# Neural-network predictions for materials that may not exist

ML-r2SCAN meta-GGA run on H23C16NCl2O6 (space group P1, #1), neutral H monovacancy, under hydrogen-rich conditions finished: formation energy = 1.4 eV